ML-r2SCAN+rVV10 predicts that Y6CuSe5 in C2/m has a unscreened plasma energy of free electrons of 2.37 eV. ML-r²SCAN gives LaPdGe2 in R-3 a unscreened plasma energy of free electrons of 2.90 eV. ML-r²SCAN predicts that YPd2B in P6222 has a unscreened plasma energy of free electrons of 1.66 eV. ML-r²SCAN gives Sr2Ir4InSe3 in P-4m2 a unscreened plasma energy of free electrons of 2.82 eV. ML-r2SCAN+rVV10 gives Zr4BiPTe2 in P2/m a unscreened plasma energy of free electrons of 2.67 eV. ML-r²SCAN predicts that Ca4MnCr8W3 in R32 has a unscreened plasma energy of free electrons of 1.84 eV. ML-r²SCAN predicts that Zr2TcAl in P4/mmm has a unscreened plasma energy of free electrons of 3.35 eV. ML-r²SCAN predicts that TaPdB2 in Cm has a unscreened plasma energy of free electrons of 3.94 eV. ML-r²SCAN predicts that ErIn5Pd3Pt9Rh7 in P3m1 has a unscreened plasma energy of free electrons of 3.50 eV. ML-r²SCAN gives SnRhCuGa2 in P4/nmm a unscreened plasma energy of free electrons of 5.58 eV. ML-r²SCAN gives CaMg3Sc2Zn6 in Cmcm a unscreened plasma energy of free electrons of 4.40 eV. ML-r²SCAN predicts that La7In5Ga25 in Pm has a unscreened plasma energy of free electrons of 3.03 eV.